{"formula": "CsLa2CuSeS3", "sg": "Cmcm, No. 63", "case": "Se_Cs center", "xc": "ML-r2SCAN+rVV10 with HSE06 band edges", "remark": "further charges may be stable", "E(-1/0) - E_VBM [eV]": 0.82}
{"formula": "Na2Ge3P3", "sg": "C2/m", "case": "Ho on Na's site", "xc": "ML-HSE06", "remark": "further charges may be stable; 4f levels left out", "E(-1/0) - E_VBM [eV]": 1.70}
{"formula": "BeCaSi2As4", "sg": "I-4, No. 82", "case": "C_As center", "xc": "ML-HSE06", "remark": "further charges may be stable", "E(-1/0) - E_VBM [eV]": 0.04}
{"formula": "BaCuScTe2Se", "sg": "Cmcm, No. 63", "case": "Cr_Sc center", "xc": "ML-HSE06", "remark": "further charges may be stable", "E(-1/0) - E_VBM [eV]": 0.48}
{"formula": "cubic CaF2", "case": "H_i center", "xc": "ML-HSE06", "remark": "further charges may be stable", "E(-1/0) - E_VBM [eV]": 6.41}
{"formula": "LiMg2AlS4", "sg": "I-42m, No. 121", "case": "Mg_Al center", "xc": "ML-r2SCAN+rVV10 with HSE06 band edges", "remark": "further charges may be stable", "E(-1/0) - E_VBM [eV]": 1.29}
{"formula": "BeAlSbTe", "sg": "R3m, No. 160", "case": "V_Sb center", "xc": "ML-r2SCAN+rVV10 with HSE06 band edges", "remark": "further charges may be stable", "E(-1/0) - E_VBM [eV]": 0.90}
{"formula": "SrTeS3", "sg": "Pnma, No. 62", "case": "S_i center", "xc": "ML-r2SCAN+rVV10 with HSE06 band edges", "remark": "further charges may be stable", "E(-1/0) - E_VBM [eV]": 1.81}